We used a machine-learned model to estimate what the named method would give for every value below; these are not calculations or measurements. Some random noise has been added.

Next is a single B atom replacing Ge placed at the PdSi-on-Ge(111) interface (remark: an idealized interface), where ML-estimated r2SCAN puts the segregation energy (energy change on moving the dopant from inside the semiconductor to its most stable interface site) at about -0.1 eV.
Next is interstitial Pt at the interface that Si(111) forms with Ga (remark: an idealized interface), where ML-estimated r2SCAN puts the best-site segregation energy (interface minus semiconductor interior) at -2.53 eV.
Applied to Sb at a site normally held by Si located at the Si(001)/Gd boundary (remark: an idealized interface), ML-estimated r2SCAN gives the segregation energy (minimum dopant energy over interface sites minus its energy within the semiconductor) as -1.19 eV.
In the case of an extra Ru atom between lattice sites at the boundary between Si(110) and a film of YZn3 (remark: an idealized interface), the segregation energy (final minus initial energy as the dopant leaves the semiconductor interior for the best interface site) from ML-estimated r2SCAN is -2.1 eV.
Note that the ML-estimated r2SCAN interfacial dopant segregation energy for a single S interstitial at the interface of Mg on Si(111) (remark: an idealized interface) is -4.97 eV.
For an extra Pd atom between lattice sites in the interfacial region of VGe2 (CrSi2 type)/Si(001) (remark: an idealized interface), the segregation energy per dopant atom expected from ML-estimated r2SCAN is -1.6 eV.
Entry for an interstitial Hf atom at the boundary between Si(110) and a film of Nb (remark: an idealized interface): ML-estimated r2SCAN segregation energy (minimum dopant energy over interface sites minus its energy within the semiconductor) = -3.25 eV.
The ML-estimated r2SCAN number for the segregation energy (final minus initial energy as the dopant leaves the semiconductor interior for the best interface site) of one Ga atom in place of a host Ge atom where VRh3 meets Ge(001) (remark: an idealized interface) is -0.5 eV.
Going by ML-estimated r2SCAN, the segregation energy (dopant energy at the best interface site minus that inside the semiconductor) for the Ti/Si(110) heterointerface hosting C on a host lattice site (remark: an idealized interface) should be about -3.2 eV.
Within ML-estimated r2SCAN, the segregation energy (minimum dopant energy over interface sites minus its energy within the semiconductor) for interstitial Ru at the boundary between Si(111) and a film of W (remark: an idealized interface) comes to -2.8 eV.
The ML-estimated r2SCAN best-site segregation energy for an extra Nb atom between lattice sites at the interface of amorphous TaYO4 on Si(001) (remark: an idealized interface; a learned potential made the glass) is 0.2 eV.
For the best-site segregation energy of one Se atom in place of a host Ge atom at the Ge(001) face beneath a layer of ScCu2Ga (relaxed from COD 1524876) (remark: an idealized interface), ML-estimated r2SCAN yields -3.0 eV.
